Estimated by a model fitted to DFT

With ML-estimated HSE06, we obtain for a vacancy of Hf next to interstitial Fe in monoclinic HfO2 in P21/c (remark: shallow levels aren't counted) a transition level above valence band (0/-1) of 2.09 eV.

With ML-predicted HSE06, we obtain for a B–Ag defect pair (B_Si–Ag_Si) in c-Si (remark: shallow levels aren't counted) a transition level above valence band (0/-1) of 0.54 eV.

With ML-HSE06, we obtain for a Mn–B defect pair (Mn_i–B_Al) in α-Al2O3 in R-3c (remark: shallow levels aren't counted) a transition level above valence band (-2/-3) of 8.03 eV.

With surrogate HSE06, we obtain for a K–Pd defect pair (K_i–Pd_C) in zincblende SiC (remark: shallow levels aren't counted) a transition level above valence band (+2/+1) of 0.65 eV.